Formula  Symmetry  Theory  Remark  Result
HfZn2SnPd2Rh2  P31m  ML-r²SCAN  -  estimated energy band gap 0.00 eV
amorphous Sb56S44  -  ML-r²SCAN+rVV10  a learned potential made the glass  formation energy -0.09 eV/atom